Estimates from a network trained on simulations for real and hypothetical materials (not first-principles results):

TiTeSe2O8 (space group P42/mcm), point defect Sn_Se, at the allowed chemical potentials that minimize its formation energy; ML-r2SCAN with HSE06 band edges (remark: further charges may be stable); formation energy with Fermi level in mid gap 1.91 eV
(0 1 0) FeGdKO3 surface (space group Cmcm); ML-r²SCAN; ionization potential 1.75 eV
Ru2Ba5O9Br2 (space group P63/mmc); ML-r²SCAN (remark: without LO-TO splitting); top optical phonon 769 cm⁻¹
In4S3 (space group Cmc21), point defect F_S, at the allowed chemical potentials that minimize its formation energy; ML-r2SCAN+rVV10 with HSE06 band edges (remark: further charges may be stable); formation energy with Fermi level in mid gap 0.61 eV
bismuthyl chloride (BiOCl) (space group P4/nmm), point defect F_O; ML-HSE06 (remark: further charges may be stable); transition level above valence band (+1/0) 3.59 eV
(1 1 0) Hf4F3O surface (space group Pm-3m); ML-r²SCAN; work function 3.21 eV
InAcN2 (space group F-43m), In vacancy hopping, ion charge: 3, path: the easiest; ML-r2SCAN+rVV10 on a learned potential's paths; migration barrier 1.50 eV
bilayer TaCo2Te2; ML-r2SCAN+rVV10 (remark: this method failed a lab check); work of separation 0.378 J/m²